Estimated by a model fitted to DFT

| formula | method | ideal work of separation [J/m2] |
|---|---|---|
| film of Pt(100) on CuAu₃(110) | ML-predicted r2SCAN+rVV10 | 3.52 |
| Fd-3m Si(100) on I-4 ZnIn2Se4(001) | ML-predicted r2SCAN+rVV10 | 1.51 |
| Fm-3m BaO(100) on P-31m SrSb2O6(10-12) | ML-predicted r2SCAN+rVV10 | 1.15 |
| film of rhombohedral InSe(0001) on CuCrO₂(1-102) | ML-predicted r2SCAN+rVV10 | 0.41 |